These calculated values have been blurred a little, so none is exact

approximate HSE06 gives the Cd_Ga-Li_Ga complex in wurtzite GaN an energy released by the reaction Cd_Ga(-1) + Li_Ga(-2) → Cd_Ga–Li_Ga(-3) of -0.71 eV.

approximate HSE06 predicts that Zr on Sc's site next to a vacancy of O in bixbyite Sc2O3 has a +1/0 ionization level above the VBM of 4.9 eV.

approximate HSE06 predicts that the first-neighbour pair formed by the H interstitial and interstitial H in α-Al2O3 has a reaction energy gain for H_i(-1) + H_i(+1) → H_i–H_i(0) of 3.05 eV.

approximate r2SCAN gives H_int^+1 in AlN (P63mc) (wurtzite) a rate-limiting migration barrier (within the (0 0 1) plane) of 1.29 eV.

approximate HSE06 gives the Sn_Si-Te_Si pair in c-Si a stabilization energy of the pair in Sn_Si(0) + Te_Si(+2) → Sn_Si–Te_Si(+2) of -0.25 eV.

approximate HSE06 predicts that Sc substituting for Hf immediately neighbouring a vacant O site in HfO2 (Pca21) has a ε(+2/+1) above the valence band maximum of 0.43 eV.

approximate HSE06 predicts that arsenic in place of one carbon atom next to phosphorus substituting for carbon in diamond (remark: As_C–P_C(0) has rearranged away from the named sites; the host may rearrange around As_C–P_C(0); As_C–P_C(-1) has rearranged away from the named sites; the host may rearrange around As_C–P_C(-1)) has a ε(0/-1) − E_V of 4.2 eV.

approximate HSE06 gives a Mo_Ga substitution in β-Ga2O3 a ε(+1/0) above the valence band maximum of 2.9 eV.

approximate HSE06 gives a complex of Ge in place of one Si atom and interstitial C in 4H-SiC a thermodynamic charge transition level (-1/-2) from the valence band of 3.1 eV.

approximate r2SCAN gives the interstitial Zn atom [0] in zinc-blende BAs (remark: In r2SCAN a form with the displaced host atom further from the guest, or the host further rearranged, lies up to 0.3 eV below the lowest compact form) a diffusion barrier (in all three dimensions) of 0.77 eV.

approximate HSE06 predicts that Bi on Ge's site next to Sn on Ge's site in diamond-cubic Ge (Fd-3m) has a fixed-charge binding energy (q = +1) of 0.16 eV.

approximate HSE06 gives an aluminum atom occupying a hafnium site paired with a Si_Hf substitution in Hf0.5Zr0.5O2 in hafnia's polar orthorhombic form, with Hf and Zr in alternate (001) planes (remark: the host may rearrange around Al_Hf–Si_Hf(+2); the host may rearrange around Al_Hf(+1)) a binding energy of the +2 complex of 0.78 eV.

approximate r2SCAN gives Mo in interstitial configuration in the 0 charge state in AlAs (F-43m) (zinc-blende) (remark: At the highest saddle the closed shell isn't the lowest electronic state; If the spin changes on the way, to 4 unpaired electrons, the barrier in r2SCAN could be as low as 2.25 eV; If the spin changes on the way, to 4 unpaired electrons, the barrier in HSE06 could be as low as 2.22 eV; If the spin changes on the way, to 2 unpaired electrons, the barrier in r2SCAN in the smaller cell could be as low as 2.72 eV) a migration barrier (in all three dimensions) of 2.94 eV.

approximate HSE06 gives the Be_B-V_N pair in c-BN a transition level above valence band (+1/0) of 1.15 eV.

approximate HSE06 gives Hf occupying one Si site and the B-on-Si substitution side by side in α-quartz SiO2 a complex binding energy with E_F at the conduction band's bottom of 0.21 eV.

approximate r2SCAN predicts that Pd on Pt moving with a neighbouring V_Pt in Pt (fcc) has a migration barrier (in all three dimensions) of 0.84 eV.

approximate HSE06 predicts that mobile interstitial Cr [+3] in GeO2 (P3121) (α-quartz, unpaired electrons: 3) has a migration barrier (along [0 0 1]) of 0.91 eV.

approximate HSE06 predicts that a nearest-neighbor pair of a vacancy on the N site and a B_Si substitution in sinoite (Si2N2O) (remark: B_Si–v_N can rearrange into a lower defect; v_N can rearrange into a lower defect) has an energy released by the reaction B_Si(-1) + v_N(-1) → B_Si–v_N(-2) of -0.89 eV.

approximate r2SCAN gives vacancy-mediated In_Ni (V_Ni partner) in fluorite-type NiSi2 (remark: In r2SCAN the search met a form with two or more host atoms on other elements' sites, 3.3 eV under the path's top) a migration enthalpy (in all three dimensions) of 3.86 eV.

approximate HSE06 predicts that Sn on In's site next to a vacancy of Ga in In0.5Ga0.5As, with In and Ga in alternate (001) planes (the real alloy is mostly random) (remark: Sn_In–v_Ga can rearrange into a lower defect; v_Ga can rearrange into a lower defect) has a neutral complex dissociation energy of 1.04 eV.

approximate HSE06 predicts that N replacing an O atom paired with Si at an Y site in bixbyite Y2O3 has an energy lowering upon pairing, N_O(0) + Si_Y(+1) → N_O–Si_Y(+1) of 0.6 eV.

approximate r2SCAN gives P in interstitial configuration, q = -1 in zinc-blende ZnSe a migration barrier (in all three dimensions) of 1.09 eV.

approximate HSE06 gives F occupying one O site as a nearest neighbour of the O vacancy in wurtzite ZnO (P63mc) a pair binding energy (F_O(+1) + v_O(+2) → F_O–v_O(+3)) of -0.85 eV.

approximate r2SCAN gives the -1 state of Cl on interstitial sites in SnO2 (P42/mnm) (rutile) a kinetic barrier to long-range diffusion (along [0 0 1]) of 0.24 eV.